Surrogate-model predictions for real and hypothetical materials.

When KZr2(AsO4)3 (R-3c) is calculated with ML-r2SCAN meta-GGA, the mean longitudinal polar phonon is 63.2 meV.

We ran ML-r2SCAN meta-GGA on Ba₄YTaO₈ (#65) and found that its mean longitudinal polar phonon is 57.1 meV.

When MgSn(PO₄)₂ (#15) is calculated with ML-r2SCAN meta-GGA, the mean longitudinal polar phonon is 71.5 meV.

When RaV₂O₆ (#15) is calculated with ML-r2SCAN meta-GGA, the mean longitudinal polar phonon is 42.5 meV.

When Ni(OH)Br (#186) is calculated with ML-r²SCAN+rVV10 and r²SCAN, the mean longitudinal polar phonon is 43.9 meV.

We ran ML-r²SCAN+rVV10 and r²SCAN on Ba₈ZrZn₄Si₃Te₅O₁₅ (#2) and found that its mean longitudinal polar phonon is 34.0 meV.

When MgBeSiGeN₄ (#122) is calculated with ML-r2SCAN meta-GGA, the mean longitudinal polar phonon is 105.5 meV.

When Rb₅(VS₄)Te (#129) is calculated with ML-r2SCAN meta-GGA, the mean longitudinal polar phonon is 17.7 meV.

We ran ML-r2SCAN meta-GGA on scandium tantalate (#30) and found that its mean longitudinal polar phonon is 84.1 meV.

When rhombohedral gallium fluoride is calculated with ML-r2SCAN meta-GGA, the mean longitudinal polar phonon is 58.8 meV.

We ran ML-r2SCAN meta-GGA on FrRb₂SiF₇ (#127) and found that its mean longitudinal polar phonon is 28.9 meV.

We ran ML-r²SCAN+rVV10 and r²SCAN on BaMg2As2P (P2/m) and found that its mean longitudinal polar phonon is 26.8 meV.

When U2Tl3In9O24 (P4/mbm) is calculated with ML-r2SCAN meta-GGA, the mean longitudinal polar phonon is 54.0 meV.

We ran ML-r²SCAN+rVV10 and r²SCAN on Cd₆TeSe₅ (#12) and found that its mean longitudinal polar phonon is 21.7 meV.

When Na₃Ca₃GaN₄ (#186) is calculated with ML-r2SCAN meta-GGA, the mean longitudinal polar phonon is 54.9 meV.

When ordered CaSiAs₁.₅P₀.₅ (#5) is calculated with ML-r2SCAN meta-GGA, the mean longitudinal polar phonon is 25.7 meV.

When YPO4 (I41/amd) is calculated with ML-r2SCAN meta-GGA, the mean longitudinal polar phonon is 71.2 meV.

When Ba₆TiO₈ (#225) is calculated with ML-r2SCAN meta-GGA, the mean longitudinal polar phonon is 53.6 meV.

When CdSr2CaS4 (P2/m) is calculated with ML-r²SCAN+rVV10 and r²SCAN, the mean longitudinal polar phonon is 33.0 meV.

When ordered BeSnAs₁.₅P₀.₅ (#166) is calculated with ML-r2SCAN meta-GGA, the mean longitudinal polar phonon is 33.6 meV.

We ran ML-r²SCAN+rVV10 and r²SCAN on Sr₂SiTe₂Se₂ (#11) and found that its mean longitudinal polar phonon is 15.5 meV.

We ran ML-r2SCAN meta-GGA on Cu₆VNbS₈ (#115) and found that its mean longitudinal polar phonon is 44.9 meV.

We ran ML-r2SCAN meta-GGA on LaSi6N9 (Cmcm) and found that its mean longitudinal polar phonon is 65.8 meV.

We ran ML-r2SCAN meta-GGA on Ba5B4O10F2 (C2/c) and found that its mean longitudinal polar phonon is 40.6 meV.